crystal	symmetry	case	method	result
Cu16Zn8Ge7RuS32	P-4	carriers: holes	ML-HSE06 with spin-orbit coupling where it matters, averaged at 300 K, over all directions	average hole effective mass (HSE06) 1.39 m_e
Bi3GdO4Cl4	Cm	-	ML-r2SCAN+rVV10	hole mass 1.97 m_e
LiGa6Si (lithium gallium silicide)	P1	-	ML-r2SCAN+rVV10	hole mass 0.280 m_e
B4H10I3SiZr	P-1	-	ML-r2SCAN+rVV10	hole mass 3.6 m_e
Cs2RbBS3	Pmmn	-	ML-r2SCAN+rVV10	hole mass 2.26 m_e
La2O2S	P-3m1	-	ML-DFT-r2SCAN	hole mass 1.60 m_e
C18H20N8CuO2	P-1	-	ML-r2SCAN+rVV10	hole mass 16.6 m_e
CsLiPdF6 (cesium lithium palladium fluoride)	P312	-	ML-DFT-r2SCAN	hole mass 17.0 m_e